Estimates, from a fitted model

# ML-estimated electron affinity χ [eV]
ZnH2As3C2Cl = 3.4
CH6NSiBr3 = 2.4
Rb1.78Se0.8S0.2 = 1.0
ZnGe2Se3 = 4.1
Cs4HgCl6 = 2.2
Re0.2Zr0.8Br3.1 = 4.5
OH6NSnBr3 = 3.1